# Estimates from a network trained on simulations for real and hypothetical materials

ML-r2SCAN+rVV10 run on Li(100) (Im-3m)/PtAs(10-10) (P63/mmc) interface, fit 2 (remark: this method failed a lab check) finished: work of separation (WoS) = 2.2 J/m2